Predictions of a model fitted to DFT for possibly hypothetical materials (not simulated directly).

Be₂WSiN₄ (R3m, No. 160) was studied in ML-r²SCAN, where its electron band mass equals 0.60 m_0.

Bi10W3O24 (C2) was studied in ML-r²SCAN, where its electron band mass equals 3.0 m_0.

Within ML-r2SCAN+U+rVV10, Mn₂Br₃I (C2/m, No. 12) is found to have an electron band mass of 1.70 m_0.

Within ML-r²SCAN, La₈IrSe₆O₄F₈ (Cmm2, No. 35) is found to have an electron band mass of 8.6 m_0.

Within ML-r²SCAN, KAcOBr₂ (P4/nmm, No. 129) is found to have an electron band mass of 0.46 m_0.

RbCl₄F (C2/m, No. 12) was studied in ML-r2SCAN+rVV10, where its electron band mass equals 0.94 m_0.

C₉H₇Cl₂SO (P1̄, No. 2) was studied in ML-r2SCAN+rVV10, where its electron band mass equals 4.9 m_0.

Within ML-r2SCAN+rVV10, CaCdHgI₂Br₂ (I4̄, No. 82) is found to have an electron band mass of 0.91 m_0.

Sc2AlN3 (C2/m) was studied in ML-r²SCAN, where its electron band mass equals 0.39 m_0.

Within ML-r2SCAN+rVV10, C6H10ClNO (C2/c) is found to have an electron band mass of 5.0 m_0.

Within ML-r²SCAN, Ac₂ZrN₂Te₂ (I4, No. 79) is found to have an electron band mass of 0.46 m_0.

Within ML-r²SCAN, Mg₇Ru₂O₉ (P3̄1m, No. 162) is found to have an electron band mass of 2.52 m_0.

Cs₃CoI₅ (Pnma, No. 62) was studied in ML-r2SCAN+U+rVV10, where its electron band mass equals 36 m_0.

Within ML-r²SCAN, Ga-jadeite (NaGaSi₂O₆) is found to have an electron band mass of 0.44 m_0.

Within ML-r²SCAN, CsKSnF6 (P312) is found to have an electron band mass of 0.72 m_0.

Within ML-r²SCAN, Pr6Ga11NbO28 (C2) is found to have an electron band mass of 2.38 m_0.